Surrogate-model predictions

[estimated r2SCAN] zinc-blende BN (F-43m), Cu interstitial migration, neutral: migration barrier = 0.54 eV
[ML-estimated HSE06] hexagonal La2O3 (P-3m1), S on O's site next to a vacancy of La (remark: shallow levels aren't counted): (-1/-3) defect level above the top of the valence band = 2.79 eV
[ML-r2SCAN] 3C-SiC (F-43m), migration of the Bi_C–V_C pair, +1 charge state: migration barrier = 6.68 eV
[estimated HSE06] anatase TiO2, (In_Ti + Sn_Ti) complex: association energy for In_Ti (q = 0) + Sn_Ti (q = 0) ⇌ (In_Ti–Sn_Ti) (q = 0) (energy cost of separating the pair) = 0 eV
[surrogate r2SCAN] rutile SnO2 (P4_2/mnm), Ge interstitial migration, neutral: migration barrier = 0.64 eV
[ML-predicted r2SCAN] diamond-cubic C (Fd-3m), Si interstitial migration, -1 charge state: migration barrier = 3.55 eV
[ML-predicted HSE06] monoclinic HfO2, (Cu_Hf + V_O) complex (remark: shallow levels aren't counted): (+2/+1) defect level above the top of the valence band = 0.45 eV
[ML-HSE06] wurtzite GaN (P6_3mc), (Nb_Ga + Zn_Ga) complex: association energy for neutral pair from neutral constituents (energy cost of separating the pair) = 3.01 eV
[ML-estimated r2SCAN] monoclinic ZrO2 (P2_1/c), W interstitial migration, +1 charge state: migration barrier = 2.86 eV
[ML-HSE06] sinoite (Si2N2O), (C_i + Cu_i) complex: association energy for C_i (q = +1) + Cu_i (q = +1) ⇌ (C_i–Cu_i) (q = +2) (energy cost of separating the pair) = -0.38 eV
[surrogate HSE06] α-quartz SiO2 (P3221), B on Si's site next to interstitial vanadium (V, which isn't a vacancy) (remark: shallow levels aren't counted): (+2/+1) defect level below the bottom of the conduction band = 7.51 eV
[estimated HSE06] ZnO (P63mc), Nb migration by the interstitial mechanism, wurtzite, charge +5: migration barrier = 1.71 eV
[ML-r2SCAN] ordered crystalline InGaZnO4 (P2/m), Ar interstitial migration, neutral: migration barrier = 0.86 eV
[ML-estimated HSE06] cubic GaP, (In_Ga + Ta_Ga) complex (remark: shallow levels aren't counted): (+1/0) defect level above the top of the valence band = 1.29 eV
[ML-HSE06] alpha-quartz GeO2 (P3_121), (Te_O + Cu_i) complex (remark: shallow levels aren't counted): (+3/+2) defect level above the top of the valence band = 0.82 eV
[ML-predicted HSE06] wurtzite BeO (P6_3mc), migration of the Ti_Be–V_Be pair, -2 charge state: migration barrier = 2.31 eV